Machine-learning estimates, not calculations

{"formula": "Ta (110) on a Li₃PO₄ (110) substrate", "xc": "surrogate r2SCAN+rVV10", "remark": "this method failed a lab check: a work of adhesion's change between two substrates", "work of separation [J/m2]": 0.8}
{"formula": "Fm3̄m ScB₁₂ (110) grown on Fm3̄m HfB₁₂ (110)", "xc": "surrogate r2SCAN+rVV10", "work of separation [J/m2]": 6.5}
{"formula": "Im-3m Mo(111) on F-43m ZnS(100)", "xc": "surrogate r2SCAN+rVV10", "remark": "this method failed a lab check: work of separation", "work of separation [J/m2]": 2.6}
{"formula": "Fm3̄m SrSe (100) grown on C2/c Li₃TaO₄ (001)", "xc": "surrogate r2SCAN+rVV10", "work of separation [J/m2]": 0.8}
{"formula": "I4/mcm Mo₅Ge₃ (101) grown on Pm3̄m SrTl (111)", "xc": "surrogate r2SCAN+rVV10", "work of separation [J/m2]": 2}
{"formula": "Pm-3m YPt3(111) on R-3m Ba3Nb2O8(0001)", "xc": "surrogate r2SCAN+rVV10", "remark": "this method failed a lab check: work of separation", "work of separation [J/m2]": 1.3}
{"formula": "Cmc2₁ Ge₂ON₂ (110) grown on Pnnm PtO₂ (010)", "xc": "surrogate r2SCAN+rVV10", "work of separation [J/m2]": 1.7}
{"formula": "P6̄m2 ZrTe (101̄0) grown on C2/m BiS₂ (110)", "xc": "surrogate r2SCAN+rVV10", "remark": "this method failed a lab check: work of separation", "work of separation [J/m2]": 0.3}
{"formula": "R-3m Bi(01-12) on Pm-3m ZrRh3(111)", "xc": "surrogate r2SCAN+rVV10", "work of separation [J/m2]": 2.7}
{"formula": "P4₂/mnm CrO₂ (110) grown on Pm3̄m SrMg (110)", "xc": "surrogate r2SCAN+rVV10", "work of separation [J/m2]": 3}
{"formula": "Fm3̄m CaF₂ (111) grown on R3̄c Ga₂O₃ (0001)", "xc": "surrogate r2SCAN+rVV10", "work of separation [J/m2]": 0.7}
{"formula": "Fd3̄m YIr₂ (110) grown on Pm3̄m Cu₃Au (110)", "xc": "surrogate r2SCAN+rVV10", "work of separation [J/m2]": 4.2}
{"formula": "P4/mmm NbIr (100) grown on Fm3̄m LuS (100)", "xc": "surrogate r2SCAN+rVV10", "work of separation [J/m2]": 3.1}
{"formula": "Immm Ti₃B₄ (001) grown on P31c Si₃N₄ (101̄0)", "xc": "surrogate r2SCAN+rVV10", "remark": "this method failed a lab check: work of separation", "work of separation [J/m2]": 3.3}
{"formula": "I4/mcm Ta₅Si₃ (101) grown on P6₃/mmc Ti (101̄0)", "xc": "surrogate r2SCAN+rVV10", "work of separation [J/m2]": 4.6}
{"formula": "Cmcm ZrTe5(021) on Fm-3m Cu(100)", "xc": "surrogate r2SCAN+rVV10", "work of separation [J/m2]": 1.4}
{"formula": "I41/amd YPO4(100) on P42/nmc HfO2(101)", "xc": "surrogate r2SCAN+rVV10", "work of separation [J/m2]": 1.7}
{"formula": "R-3c Ni3C(01-12) on I4/mmm TiGa3(101)", "xc": "surrogate r2SCAN+rVV10", "work of separation [J/m2]": 4.1}
{"formula": "Cmcm ScGe (001) grown on P3̄m1 CaI₂ (0001)", "xc": "surrogate r2SCAN+rVV10", "remark": "this method failed a lab check: work of separation", "work of separation [J/m2]": 0.3}
{"formula": "Pnma NiSi (111) grown on Cmcm Nb₂B₃ (010)", "xc": "surrogate r2SCAN+rVV10", "work of separation [J/m2]": 4.5}
{"formula": "Fm3̄m Rh (111) grown on Pm3̄m Cu₃Au (111)", "xc": "surrogate r2SCAN+rVV10", "work of separation [J/m2]": 4.1}
{"formula": "Pm3̄m TiRu (111) grown on Pm3̄m SmRh (111)", "xc": "surrogate r2SCAN+rVV10", "work of separation [J/m2]": 4}
{"formula": "I4/m Nb₅Se₄ (110) grown on P6₃/mmc Be (101̄1)", "xc": "surrogate r2SCAN+rVV10", "work of separation [J/m2]": 1.4}
{"formula": "P2₁/c As₂S₃ (010) grown on Pnma ThSe₂ (001)", "xc": "surrogate r2SCAN+rVV10", "work of separation [J/m2]": 0.5}
{"formula": "Fm3̄m Ca (111) grown on F4̄3m BeTe (110)", "xc": "surrogate r2SCAN+rVV10", "remark": "this method failed a lab check: work of separation", "work of separation [J/m2]": 0.9}
{"formula": "Cmcm CrB (111) grown on P3̄m1 SrZn₂As₂ (101̄1)", "xc": "surrogate r2SCAN+rVV10", "remark": "this method failed a lab check: work of separation", "work of separation [J/m2]": 1.6}
{"formula": "Pnma MgB₄ (001) grown on P4/nmm NdOCl (001)", "xc": "surrogate r2SCAN+rVV10", "work of separation [J/m2]": 0.5}
{"formula": "Pmmn Cu₃Al (100) grown on Fm3̄m Ag (111)", "xc": "surrogate r2SCAN+rVV10", "work of separation [J/m2]": 2.4}
{"formula": "Fm3̄m ZrN (100) grown on Pm3̄m Ca₃SnO (100)", "xc": "surrogate r2SCAN+rVV10", "remark": "this method failed a lab check: work of separation", "work of separation [J/m2]": 0.9}
{"formula": "P6₃/mmc La (0001) grown on Pnma Ni₃B (010)", "xc": "surrogate r2SCAN+rVV10", "work of separation [J/m2]": 4}
{"formula": "Pm3̄m ZrIr₃ (100) grown on P6₃/mmc PtSn (101̄1)", "xc": "surrogate r2SCAN+rVV10", "work of separation [J/m2]": 3.7}
{"formula": "Pm3̄m YZn (110) grown on C222₁ BaNb₂O₆ (010)", "xc": "surrogate r2SCAN+rVV10", "remark": "this method failed a lab check: work of separation", "work of separation [J/m2]": 1.5}